# Machine-learning estimates for materials that may not exist

When a-Ni0.48Ta0.3Zn0.22 is calculated with ML-r²SCAN (remark: a learned potential made the glass), the average coordination number is 12.2.

When amorphous As62S38 is calculated with ML-r2SCAN+rVV10 (remark: a learned potential made the glass), the average coordination number is 2.6.

We ran ML-r2SCAN+rVV10 on melt-quenched amorphous As0.51Ge0.32Te0.17 (remark: a learned potential made the glass) and found that its average coordination number is 3.2.

We ran ML-r2SCAN+rVV10 on melt-quenched amorphous K0.54N0.46 (2.877 g/cc) (remark: a learned potential made the glass; the potential biases the coordination) and found that its average coordination number is 5.8.

When melt-quenched amorphous Se0.75Te0.22Ta0.03 is calculated with ML-r2SCAN+rVV10 (remark: a learned potential made the glass), the average coordination number is 2.2.

We ran ML-r²SCAN on a-Cu0.53Y0.47 (remark: a learned potential made the glass) and found that its average coordination number is 11.7.

When melt-quenched amorphous Se0.4Sb0.38S0.22 is calculated with ML-r2SCAN+rVV10 (remark: a learned potential made the glass), the average coordination number is 2.5.

When melt-quenched amorphous Te0.69Ge0.11Se0.11As0.09 is calculated with ML-r2SCAN+rVV10 (remark: a learned potential made the glass), the average coordination number is 2.4.

When melt-quenched amorphous Ge0.37S0.29Se0.19Sb0.15 is calculated with ML-r2SCAN+rVV10 (remark: a learned potential made the glass), the average coordination number is 2.9.

We ran ML-r2SCAN+rVV10 on melt-quenched amorphous Se0.68S0.24Ti0.08 (remark: a learned potential made the glass) and found that its average coordination number is 2.3.

When melt-quenched amorphous Ge0.59S0.21Sb0.2 is calculated with ML-r2SCAN+rVV10 (remark: a learned potential made the glass), the average coordination number is 3.4.

When melt-quenched amorphous Ga0.51Sb0.36Te0.13 is calculated with ML-r2SCAN+rVV10 (remark: a learned potential made the glass), the average coordination number is 3.9.

When amorphous Ge27Se5Te51S17 is calculated with ML-r2SCAN+rVV10 (remark: a learned potential made the glass), the average coordination number is 2.6.

When melt-quenched amorphous Se0.34S0.28In0.23Si0.15 is calculated with ML-r2SCAN+rVV10 (remark: a learned potential made the glass), the average coordination number is 3.2.

When melt-quenched amorphous S0.78Ti0.12Te0.06Sb0.04 is calculated with ML-r2SCAN+rVV10 (remark: a learned potential made the glass), the average coordination number is 2.7.

We ran ML-r²SCAN on a-Co0.58Al0.21Ta0.12Fe0.09 (remark: a learned potential made the glass) and found that its average coordination number is 12.6.